BaBeS₂ [Pna2₁, #33]
functional: ML-r2SCAN
ionic dielectric constant: 7.3

Ba₄Ra₃Sr₈Te₁₅ [P-3m1, #164]
functional: ML-r²SCAN and r²SCAN+rVV10
ionic dielectric constant: 5.6

Hg₃S₄Zn [P-43m, #215]
functional: ML-r²SCAN and r²SCAN+rVV10
ionic dielectric constant: 10.5

AlCuFe₂O₆ [R3, #146]
functional: ML-r²SCAN+U and HSE06
ionic dielectric constant: 10.5

Ag₂Ge₉HgS₁₀Se₂ [P-1, #2]
functional: ML-r2SCAN
ionic dielectric constant: 8.0

H₂NiO₂ [P2₁2₁2₁, #19]
functional: ML-r2SCAN
ionic dielectric constant: 3.01

RbP4N7 [Pnma]
functional: ML-r2SCAN
ionic dielectric constant: 4.45

Hg₂I₂Se₂Zn [C2, #5]
functional: ML-r²SCAN and r²SCAN+rVV10
ionic dielectric constant: 6.2

O₆₄PbZr₃₁ [P-42m, #111]
functional: ML-r²SCAN+U and HSE06
ionic dielectric constant: 45.6

B₂HfO₆Sr [R-3, #148]
functional: ML-r2SCAN
ionic dielectric constant: 7.7

Ca2CuTe8PdO20 [Pm]
functional: ML-r²SCAN+U and HSE06
ionic dielectric constant: 11.3

O₄Se₄SiV₄ [F-43m, #216]
functional: ML-r²SCAN+U and PBEsol+U
ionic dielectric constant: 3.06

Ag₂CdO₂Se₂Si [C2, #5]
functional: ML-r2SCAN
ionic dielectric constant: 5.9

Rb3LiSe2Cl12 [P-1]
functional: ML-r²SCAN and r²SCAN+rVV10
ionic dielectric constant: 4.40

Ca₃CrInO₆ [R-3c, #167]
functional: ML-r²SCAN+U and HSE06
ionic dielectric constant: 10.3

Rb2LiCo(CN)6 [P21/c]
functional: ML-r2SCAN
ionic dielectric constant: 2.58